# Neural-network predictions for materials that may not exist (not simulated directly)

[ML-r2SCAN] NbRh3/AlN(000-1): interface energy = 2.30 J/m²
[ML-r2SCAN] ScGe/CdSe(0001): interface energy = -1.27 J/m²
[ML-r2SCAN] TaNi2/GaN(000-1): interface energy = 1.68 J/m²
[ML-r2SCAN] Pd2As/GaN(000-1): interface energy = 1.46 J/m²
[ML-r2SCAN] Pt5Ga3/GaP(100): interface energy = 0.61 J/m²
[ML-r2SCAN] ZrW2 on Ge(111): interface energy = 0.11 J/m²
[ML-r2SCAN] VGe2 on AlN(000-1): interface energy = 2.30 J/m²
[ML-r2SCAN] ZrCu5 on 4H-SiC(0001): interface energy = 1.39 J/m²
[ML-r2SCAN] Mo2B/GaAs(100): interface energy = 1.65 J/m²
[ML-r2SCAN] ScAg/6H-SiC(0001): interface energy = 1.15 J/m²
[ML-r2SCAN] Ta3B4/GaAs(110): interface energy = 1.71 J/m²
[ML-r2SCAN] HfC on GaAs(110): interface energy = 0.73 J/m²
[ML-r2SCAN] Ti3Ga on O-terminated diamond(110): interface energy = -4.85 J/m²
[ML-r2SCAN] MgRh/Ga2AsSb(110): interface energy = -0.03 J/m²
[ML-r2SCAN] NbN/Ga2AsSb(001): interface energy = 0.51 J/m²
[ML-r2SCAN] Cu2Sb/SiGe(110): interface energy = 0.68 J/m²